Machine-learning estimates, not calculations

the cubic Cs2TeCl6(110)/rhombohedral PrAlO3(11-20) interface was studied in surrogate r²SCAN+rVV10, where its interface separation energy equals 0.8 J m-2.
Within surrogate r²SCAN+rVV10, the Co(0001)/rock salt-structured NaF(001) interface (remark: this method failed a lab check: a work of adhesion's change between two substrates) is found to have a work of interfacial separation per unit area of 0.4 J m-2.
Within surrogate r²SCAN+rVV10, the cubic ZrRu(110)/hexagonal Pt2Si3(0001) interface is found to have an interface separation energy of 3.9 J m-2.
the Y(0001)/orthorhombic perovskite-structured CaZrO3(001) interface was studied in surrogate r²SCAN+rVV10 (remark: this method failed a lab check: a work of adhesion's change between two substrates), where its work of interfacial separation per unit area equals 1.8 J m-2.